ML-r2SCAN with HSE06 band edges gives the point defect C(O) in Ra3Ti2O7 [#42] (remark: further charges may be stable) a transition level above valence band (0/-1) of 2.60 eV.